According to ML-DFT (r2SCAN), largely disordered Lu on amorphous HfSiO4 with 7 O/nm² between them (remark: a learned potential made the glass; this method failed a lab check) has a gate electrode EWF of 3.59 eV.
According to ML-DFT (r2SCAN), the crystalline Ti3Nb/amorphous HfSiO4 interface, interfacial oxygen 7 nm⁻² (remark: a learned potential made the glass; this method failed a lab check) has a gate electrode EWF of 4.13 eV.
At the ML-DFT (r2SCAN) level, the crystalline Au3Al/amorphous Al2O3 interface, interfacial oxygen 2 nm⁻² (remark: a learned potential made the glass; this method failed a lab check) shows a gate electrode EWF of 5.11 eV.
At the ML-DFT (r2SCAN) level, the Nb3Pb/amorphous HfO2 interface, interfacial oxygen 4.5 nm⁻² (remark: a learned potential made the glass; this method failed a lab check) shows a gate electrode EWF of 4.18 eV.
At the ML-DFT (r2SCAN) level, the crystalline Hf3TaN4/amorphous Al2O3 interface (remark: a learned potential made the glass; this method failed a lab check) shows a gate electrode EWF of 4.93 eV.
According to ML-DFT (r2SCAN), the Pt3Pb/amorphous HfO2 interface (remark: a learned potential made the glass; this method failed a lab check) has a gate electrode EWF of 4.66 eV.
At the ML-DFT (r2SCAN) level, FeHf on amorphous ZrO2 with 7 O/nm² between them (remark: a learned potential made the glass; this method failed a lab check) shows a gate electrode EWF of 3.70 eV.
According to ML-DFT (r2SCAN), the crystalline W3Ag/amorphous ZrO2 interface (remark: a learned potential made the glass; this method failed a lab check) has a gate electrode EWF of 3.95 eV.